Estimates, from a fitted model

For each compound: ML-estimated band-gap energy [eV]; ML-estimated Young's modulus [GPa]; ML-estimated bulk modulus [GPa]; ML-estimated formation enthalpy [eV/atom]; ML-estimated rigidity [GPa]
Y<sub>0.85</sub>Bi<sub>0.15</sub>H<sub>0.2</sub>O<sub>1.4</sub>: 3.28 140 120 -3.22 53
BiFeSe<sub>3</sub>: 0.32 43 36 -0.34 16.6
H<sub>16</sub>I<sub>12</sub>Ir<sub>2</sub>N<sub>6</sub>W: 1.25 19 13 -0.35 7.3
Cu<sub>2</sub>Sn<sub>0.8</sub>As<sub>0.2</sub>S<sub>3</sub>: 1.23 68 66 -0.39 26.1
PbBi<sub>0.33</sub>Te<sub>0.22</sub>Se<sub>0.35</sub>S<sub>0.1</sub>: 0.11 50 43 -0.31 19.1
Sb0.1P0.9Br3O: 2.86 13 9 -0.91 5.3
Mg<sub>2</sub>PbSe<sub>3</sub>: 1.79 74 51 -1.10 29.8
HHoO<sub>5</sub>W: 3.85 120 100 -2.60 47.6
KLiO: 4.05 51 41 -1.64 19.9
Cs<sub>2</sub>AgSb<sub>0.95</sub>Bi<sub>0.05</sub>Se<sub>3</sub>: 1.67 20 15 -0.81 7.6
BaInNdS<sub>3</sub>: 2.20 59 41 -1.85 23.7
GeI1.13F0.87: 2.81 26 21 -1.05 10.3
Ba3CoSbO7: 1.68 110 100 -2.45 44.2
Cl<sub>5</sub>Hg<sub>7</sub>InO<sub>6</sub>: 2.46 39 61 -0.79 14.4
NNaZn: 1.43 130 80 -0.23 53
Ag<sub>3</sub>Se<sub>4</sub>Ta: 2.26 26 22 -0.45 9.8